# Output of a DFT surrogate for materials that may not exist

formula  space group  method  cohesive energy including spin-orbit coupling [eV per atom]
Sc₆GeP₂Se₃  C2/m  ML-r2SCAN+rVV10  5.4